# Learned estimates of DFT results for known or invented materials

Task: estimate the ML-r²SCAN+rVV10 with HSE06 band edges result for orthorhombic CaSnO3(010) on cubic SnTe(110).
Answer: VBM of CaSnO3 relative to SnTe -3.7 eV